Estimated by a model fitted to DFT

surrogate r²SCAN run on corundum Al2O3, interstitial N diffusion, 1- charge state finished: migration barrier = 1.94 eV
ML-estimated HSE run on 3C-SiC, migration of the Ti_Si–Vac_Si pair, 4+ charge state finished: migration barrier = 4.86 eV
ML-estimated r²SCAN run on tetragonal ZrO2, migration of the Sn_Zr–Vac_Zr pair, 4- charge state finished: migration barrier = 2.88 eV